Output of a DFT surrogate for possibly hypothetical materials (not first-principles results)

Calculations on RbAlS$_{2}$ [P6$_{3}$/mmc] with ML-DD-r2SCANH with spin-orbit coupling yield an estimated band gap of 4.40 eV.